Source of all values: a machine-learned model estimating the named method's output, not calculations or measurements. Some random noise has been added.

Density functional theory with ML-predicted r2SCAN puts the relaxed work of separation (impurity left on the energetically preferred surface) for the Ni(001)/TiO2(110) (rutile type) junction incorporating H at 11.8 atoms per nm² (remark: not checked against measurements) at 0.5 J/m2.
For the dopant segregation energy (best interface site relative to the semiconductor interior, negative if the interface is preferred) for one As atom in place of a host Si atom at the boundary between Si(001) and a film of Hf5Ge3 (remark: an idealized interface), the ML-predicted r2SCAN value is -1.09 eV.
Entry for the AgMg(110)/In2O3(110) (bixbyite type) interface with Cl at a dose of 1.3e15 cm^-2 (remark: not checked against measurements): ML-predicted r2SCAN work of separation after relaxation = 0.5 J/m2.
With ML-predicted r2SCAN, the impurity-modified work of separation for rock salt-type SrO(001) covered first with C at an areal density of 6.5 nm^-2 and then with Ru(0001) (remark: not checked against measurements) is about 1.23 J/m2.
Evaluating the incremental binding energy (separate cluster and interstitial minus the combined complex, all neutral) for interstitial B added to the vacancy-centred Mg2V cluster in diamond cubic Si (Fd-3m) with ML-predicted HSE06 gives 3.5 eV.
Entry for an overlayer of Pb(111) on Ti-terminated Mn5Si3-type Ti5Si3(10-11) with 9.8e14 atoms/cm² of B at the buried interface (remark: not checked against measurements): ML-predicted r2SCAN relaxed work of separation = 0.75 J/m2.
The table lists the ML-predicted HSE06 binding energy (positive if they attract) (between neutral defects) for Na on Al's site next to interstitial Ti in zinc-blende AlAs (F-43m) as 3.0 eV.
We consider a B–B defect pair (BGe–BSi) in zincblende SiGe (ordered alloy), for which the ML-predicted HSE06 binding energy (positive if they attract) (between neutral defects) is -0.5 eV.
